Crystal & Space group & Method & Perceptual lightness L* \\
\hline
MgIn$_{3}$Sn$_{2}$ & Cmmm & ML-r2SCAN meta-GGA & 95.1 \\
Cu$_{6}$Au$_{3}$BeZn$_{5}$ & Imm2 & ML-r2SCAN meta-GGA & 88.0 \\